rhombohedral KMg4N3 (R-3m) was studied in ML-r2SCAN+rVV10, where its m_h* equals 2.03 m0.

Within ML-r2SCAN, Sr4RhPt (C2/c) is found to have a bulk resistivity at room temperature of 37.5 μΩ·cm.

monoclinic Ta5N6 (C2/m) was studied in ML-r2SCAN, where its formation energy from the elements equals -1.24 eV/atom.

The (10-2) surface of monoclinic C2N3S3 (P2_1/c) (from the bulk band edges) was studied in ML-r2SCAN, where its IP equals 6.09 eV.

tetragonal MgPd4Zn3 (P4/mmm) was studied in ML-r2SCAN, where its compression modulus equals 145 GPa.

Within ML-HSE06, amorphous Al0.58Si0.42O1.08N0.42 (remark: a learned potential made the glass) is found to have an estimated gap with tail states of 4.40 eV.

Within ML-r2SCAN+rVV10 with HSE06 band edges, CdP2(100) [Pna2_1] with a TiSi(110) [Pnma] overlayer (remark: this method failed a lab check) is found to have a Schottky barrier height for electrons of 1.08 eV.

Within ML-r2SCAN+rVV10, Hf2SiAsS2 (P-4m2) is found to have a formation energy from the elements of -1.23 eV/atom.

Within ML-r2SCAN, monoclinic Ag5S2F2 (C2/m) is found to have an estimated bandgap energy of 0.00 eV.

Within ML-r2SCAN with HSE06 band edges, ScZn on GaN(0001) (remark: this method failed a lab check) is found to have a Schottky barrier height for electrons of 0.73 eV.

orthorhombic Na2Y3HfInNi (Pmm2) was studied in ML-r2SCAN, where its shear modulus μ equals 17.7 GPa.

Within ML-r2SCAN, SrCuScS3 (Cmcm) (remark: without LO-TO splitting) is found to have a highest optical phonon frequency at Γ of 328 cm⁻¹.